# Estimates from a network trained on simulations for materials that may not exist (not simulated directly)

When N2TaB6 (P6/mmm, #191) is calculated with ML-DFT (r2SCAN), the elastic stiffness constant C12 is 154 GPa.

When LaCu6Zn6 (Immm, #71) is calculated with ML-DFT (r2SCAN), the elastic stiffness constant C12 is 70 GPa.